None of the values below was calculated or measured; each is a machine-learned estimate of what the named method would yield. Some random noise has been added.

Next is In on Ge's site next to Li on Ge's site in diamond-cubic Ge (Fd-3m), where ML-estimated HSE06 puts the E_bind (neutral defects, positive if bound) at about 1.2 eV.
The complex binding energy (neutral defects, positive means attraction) that ML-estimated HSE06 assigns to a nearest-neighbor Sb_O–Ag_i pair in wurtzite BeO (P63mc) is about 4.1 eV.
The ML-estimated r2SCAN+rVV10 value of the relaxed work of adhesion for a layer of Rh (111) on a substrate of CoSi (001) with P at 6.3 atoms per nm² sandwiched between them (remark: this method has passed no lab check, and failed one on pairs that react) is 2.4 J/m^2.
Checked the ML-estimated HSE06 neutral complex binding energy for one Pt atom adsorbed on the sheet and one Li atom adsorbed on the sheet in adjacent positions in the ML MoS2 lattice and got 2.08 eV.
For the In (101)/Ta-terminated TaB2 (0001) stack with 1.3e15 N atoms per square centimetre between the layers (remark: this method has passed no lab check, and failed one on pairs that react), ML-estimated r2SCAN+rVV10 gives the relaxed interfacial work of separation as 1.3 J/m^2.
The E_bind (energy cost of separating the pair) for neutral pair from neutral constituents obtained with ML-estimated HSE06 for the hafnium-niobium pair (Hf_Si–Nb_Si) in zinc-blende SiGe (F-43m, an ordered alloy) is 0.81 eV.
The ML-estimated r2SCAN+rVV10 functional places the relaxed adhesion energy (work per area to split the interface, minimized over which surface keeps the impurity) for the Sn (100)-on-CoSi2 (110) interface carrying Cl at a coverage of 2/3 ML (remark: this method has passed no lab check, and failed one on pairs that react) at 0.4 J/m^2.
The short answer is that the ML-estimated r2SCAN interfacial work of separation for N-terminated ε-TaN-structured TaN (11-21) covered first with 8.6 atoms of B per square nanometre and then with Cr (110) (remark: not checked against measurements) is about 3.2 J/m^2.
We report the ML-estimated r2SCAN segregation energy for the Ga-on-Si substitution located at the Si (111)/WNi4 boundary (remark: an idealized interface) as -0.96 eV.
Next is a Vac_{Si}-Auᵢ pair in 4H-SiC (#186), where ML-estimated HSE06 puts the pairing energy (neutral pair from neutral constituents, positive = bound) at 7.9 eV.
For the segregation energy (negative when the best interface site is more stable than a site inside the semiconductor) of substitutional In at the Si (001) face beneath a layer of Hf3Si2 (U3Si2 type) (remark: an idealized interface), ML-estimated r2SCAN yields -1.3 eV.
Note that the ML-estimated r2SCAN work of separation after relaxation for MoB2 (01-12) covered first with B at 3/4 monolayer coverage and then with CoAl (110) (remark: not checked against measurements) is 3.7 J/m^2.
In ML-estimated HSE06, the binding energy of the added interstitial associated with one N atom in an interstitial position held at a vacancy whose nearest neighbours include one S in diamond-cubic Ge (Fd-3m) (remark: all defects neutral) is 3.1 eV.
Based on ML-estimated HSE06, the binding energy (neutral defects, positive if bound) for the O–Br complex (O_{Te}–Br_{Te}) in cubic ZnTe is estimated at about 0.3 eV.
The entry for a single Cu interstitial at an interface site in the amorphous La0.6Sc0.4O1.5/SiGe (001) stack (remark: an idealized interface; a learned potential made the glass) records the ML-estimated r2SCAN segregation energy per atom (most stable interface position minus a position inside the semiconductor) as -1.0 eV.
